According to ML-PBEsol, MgFeTc4W2N5 (space group P-3m1, trigonal) has a predicted band-gap energy of 0.00 eV. According to ML-r2SCAN, CsCH3 (space group Pm, monoclinic) has an optical dielectric constant of 2.54. According to ML-RPBE, a (01-12)-oriented surface of YBO2 (space group R-3m, rhombohedral) has a RPBE ΔE_ads(*Cl) of -1.50 eV. According to ML-r2SCAN+rVV10, CsNbPo3 (space group Cmc21, orthorhombic) has an incompressibility of 19.4 GPa. According to ML-r2SCAN, TaBi5Si4 (space group P4/mmm, tetragonal) has a modulus of elasticity in shear of 23.4 GPa. At the ML-HSE06 level, BiSc2F3 (space group I4mm) shows a predicted band-gap energy of 0.10 eV. At the ML-r2SCAN+rVV10 with HSE06 band edges level, Ta2Se3 (10-1)/hexagonal BN (0001) (remark: this method failed a lab check) shows an electron barrier height of 3.29 eV. According to ML-r2SCAN, Tl9Be4AuSi4B2S20 (space group I-4, tetragonal) has a directionally averaged lattice thermal conductivity κl at room temperature for a monoisotopic composition (Peierls–Boltzmann equation, r2SCAN) of 0.34 W m⁻¹ K⁻¹.